{"formula": "a-Hf0.5Y0.5O1.5N0.17 in contact with GaN", "xc": "ML-r²SCAN with hybrid band edges", "remark": "a learned potential made the glass; this method failed a lab check", "conduction band offset (CBO, the insulator relative to the semiconductor) [eV]": 1.53}
{"formula": "F in the Ta matrix (T = 600 K)", "xc": "ML-DFT-r2SCAN", "free energy of grain boundary segregation [eV]": -1.43}
{"formula": "tetragonal Cu2KSrTe4", "sg": "I4mm", "case": "(114)-oriented surface", "xc": "ML-DFT-PBEsol", "surface energy γ [J/m^2]": 0.38}
{"formula": "Y3Lu2Mn4Ni6Bi5O35", "sg": "R3m", "xc": "ML-DFT-HSE06", "estimated E_gap [eV]": 0.75}